## Ni(111) on LaInO3(010) (orthorhombic perovskite structure)
ML-r2SCAN+rVV10 results
remark: this method failed a lab check
work of separation: 2.31 J m⁻²

## PaHBr6 [P-1]
ML-r2SCAN and r2SCAN+rVV10 results
static k value: 6.7

## Mg(0001)–delafossite-type PtCoO2(01−12) interface
ML-r2SCAN+rVV10 results
remark: this method failed a lab check
work of separation: 2.85 J m⁻²

## (001)-oriented Hf2NiAu3 surface [P4mm]
ML-r2SCAN results
E_vac − E_F: 4.94 eV

## (10-11)-oriented MgSc2TiS6 surface [R-3]
ML-r2SCAN results
γ_surf: 0.58 J m⁻²

## Ac3IrO6 [R-3], vacancy on the O sublattice
ML-HSE06 results
remark: further charges may be stable
transition level ε(+1/0) measured from the VBM: 1.00 eV

## Hg2Ge2AsP3 [C2], Si-on-As substitution
ML-r2SCAN with HSE06 band edges results
remark: further charges may be stable
acceptor ionization energy (0/-1): 0.02 eV

## YPt2/AlN(000-1)
ML-r2SCAN with HSE06 band edges results
remark: this method failed a lab check
n-SBH: 1.87 eV

## (110)-oriented Pt4SeS3 surface [I-42m]
ML-r2SCAN+rVV10 results
VBM depth below vacuum: 5.72 eV

## Al6InBN8 [Pm], In on Al's site, in the growth that favours it most
ML-r2SCAN with HSE06 band edges results
remark: further charges may be stable
midgap formation energy: 0.84 eV

## MgZnSb2 [P1]
ML-HSE06 results
estimated energy band gap: 0.60 eV

## Ta2C(0001)/Sc4C3(110) interface, lattice match 2
ML-r2SCAN+rVV10 with HSE06 band edges results
remark: this method failed a lab check
n-SBH: 0.71 eV